# Predictions of a model fitted to DFT for possibly hypothetical materials (not first-principles results)

ML-r2SCAN+rVV10 with HSE06 band edges predicts that monolayer GeS on HfTe2 (remark: this method failed a lab check) has an electron barrier height of 1.72 eV.
ML-r2SCAN meta-GGA gives a neutral V_{Ca} center in Ca4Re2Se9 (#14) (Ca-rich conditions) an E_f of 5.12 eV.
ML-r2SCAN meta-GGA predicts that LaCaAu2Zn2 (#164) has a bulk modulus B_0 of 67 GPa.
ML-r2SCAN with HSE06's shift gives amorphous Zr71Hf29 oxynitride with 17% N (remark: a learned potential made the glass; this method failed a lab check) an estimated Tauc bandgap E_g of 3.77 eV.
ML-r2SCAN meta-GGA gives a (100)-oriented C15 PrOs2 surface a vacuum work function of 3.37 eV.
ML-r2SCAN+U+rVV10 predicts that NiSb2F12 (#2) (remark: without LO-TO splitting) has a maximum zone-center phonon frequency (no LO-TO splitting) of 705 1/cm.
ML-r2SCAN with HSE06's shift predicts that amorphous Al0.37Hf0.35Zr0.28OxNy (N/(N+O) = 0.08) (remark: a learned potential made the glass; this method failed a lab check) has an estimated Tauc bandgap E_g of 4.48 eV.
ML-HSE06 hybrid DFT gives amorphous As26Ge18S24Se18Si14 (remark: a learned potential made the glass) an estimated E_g excluding tail states of 2.14 eV.